Estimates for ideal, clean interfaces

We ran surrogate r2SCAN+rVV10 on Pmc21 AlInN2(100) [wurtzite (11-20)] on R-3m NaYS2(10-14) and found that its interface separation energy is 1.89 J/m². When CuAu(101) on top of LiF(110) is calculated with surrogate r2SCAN+rVV10 (remark: this method failed a lab check: a work of adhesion's change between two substrates), the work of interfacial separation per unit area is 0.54 J/m². We ran surrogate r2SCAN+rVV10 on RbF(100) with an In(101) overlayer (remark: this method failed a lab check: work of separation) and found that its interface separation energy is 0.32 J/m². When Pmmn Ag3Sn(001) on Pm-3m Sc3InN(100) is calculated with surrogate r2SCAN+rVV10, the interface separation energy is 2.08 J/m². When CaZrO$_3$(010) with a Si(110) overlayer is calculated with surrogate r2SCAN+rVV10, the interface separation energy is 1.55 J/m². We ran surrogate r2SCAN+rVV10 on BAs(110) with a Mo$_3$Si(110) overlayer (remark: this method failed a lab check: work of separation) and found that its interface separation energy is 3.32 J/m². When Sr$_3$Sn$_2$O$_7$(100) with a NiSb(10$\bar{1}$1) overlayer is calculated with surrogate r2SCAN+rVV10 (remark: this method failed a lab check: work of separation), the interface separation energy is 1.05 J/m². We ran surrogate r2SCAN+rVV10 on Na(110) with a rock-salt NbN(100) overlayer and found that its interface separation energy is 0.72 J/m². When TbZn(100) with a NiMnSb(111) overlayer is calculated with surrogate r2SCAN+rVV10, the interface separation energy is 2.97 J/m². When PdTe(10$\bar{1}$0) with a TaSi$_2$(10$\bar{1}$0) overlayer is calculated with surrogate r2SCAN+rVV10, the interface separation energy is 2.1 J/m². We ran surrogate r2SCAN+rVV10 on RbDyO$_2$(10$\bar{1}$4) with a Hf$_3$AlN(001) overlayer (remark: this method failed a lab check: work of separation) and found that its interface separation energy is 1.56 J/m². When P4/nmm SrTiN2(001) on I-42d CuInS2(101) is calculated with surrogate r2SCAN+rVV10, the interface separation energy is 0.68 J/m². When MgSb$_2$O$_6$(100) with a PbTe(100) overlayer is calculated with surrogate r2SCAN+rVV10, the interface separation energy is 0.73 J/m². We ran surrogate r2SCAN+rVV10 on R3m InSe(0001) on Pnnm PtO2(100) and found that its interface separation energy is 0.38 J/m². When AuZn(110) with a SrGa$_4$(103) overlayer is calculated with surrogate r2SCAN+rVV10, the interface separation energy is 1.73 J/m². We ran surrogate r2SCAN+rVV10 on YGe(111) with a ZrTe$_2$(0001) overlayer and found that its interface separation energy is 0.79 J/m². When OsAl$_2$(101) with a RuO$_2$(100) overlayer is calculated with surrogate r2SCAN+rVV10 (remark: this method failed a lab check: work of separation), the interface separation energy is 4.47 J/m². We ran surrogate r2SCAN+rVV10 on CaCN$_2$(11$\bar{2}$0) with a NaCl(110) overlayer and found that its interface separation energy is 0.41 J/m². When CaIn$_2$P$_2$(0001) with a Pt(100) overlayer is calculated with surrogate r2SCAN+rVV10 (remark: this method failed a lab check: work of separation), the interface separation energy is 3.27 J/m². When TiAl(110) with a Th(111) overlayer is calculated with surrogate r2SCAN+rVV10, the interface separation energy is 2.55 J/m². We ran surrogate r2SCAN+rVV10 on NiFe$_2$O$_4$(100) [spinel (110)] with a VFeSb(110) overlayer and found that its interface separation energy is 2.82 J/m². We ran surrogate r2SCAN+rVV10 on HgPo(110) with a Pd$_3$S(110) overlayer and found that its interface separation energy is 2.15 J/m². We ran surrogate r2SCAN+rVV10 on Pt$_3$Sn(111) on top of Li$_2$CO$_3$(001) (remark: this method failed a lab check: a work of adhesion's change between two substrates) and found that its work of interfacial separation per unit area is 0.45 J/m². When SnTe(110) with a Nb$_5$Ge$_3$(110) overlayer is calculated with surrogate r2SCAN+rVV10 (remark: this method failed a lab check: work of separation), the interface separation energy is 2.23 J/m². When cubic C(111) with an InSb(111)A overlayer is calculated with surrogate r2SCAN+rVV10, the interface separation energy is 2.99 J/m². We ran surrogate r2SCAN+rVV10 on P63/m Nb3Se4(10-10) on Pm-3m LaSn3(100) and found that its interface separation energy is 1.42 J/m². When RbI(100) with an orthorhombic CsPbBr$_3$(010) overlayer is calculated with surrogate r2SCAN+rVV10, the interface separation energy is 0.28 J/m². When Y(0001) on VSi-ended V3Si(001) (A15 structure) is calculated with surrogate r2SCAN+rVV10 (remark: this method has passed no lab check, and failed one on pairs that react), the work of interfacial separation per unit area is 3.31 J/m². When I4/m Nb5Se4(100) on F-43m GaP(110) is calculated with surrogate r2SCAN+rVV10 (remark: this method failed a lab check: work of separation), the interface separation energy is 0.41 J/m². We ran surrogate r2SCAN+rVV10 on P42/mnm Ti2N(110) on Fm-3m TiC(100) and found that its interface separation energy is 3.67 J/m². We ran surrogate r2SCAN+rVV10 on SbI$_3$(0001) with a HfS$_2$(0001) overlayer and found that its interface separation energy is 0.2 J/m². We ran surrogate r2SCAN+rVV10 on Ir$_4$Si$_5$(001) with a TaN(10$\bar{1}$0) (P$\bar{6}$m2) overlayer and found that its interface separation energy is 2.38 J/m².